Learned estimates of DFT results for real and hypothetical materials (not first-principles results).

crystal, symmetry, theory, average sound velocity [km s⁻¹]
orthorhombic Ni8Al2P, "Immm, #71", ML-r2SCAN, 3.61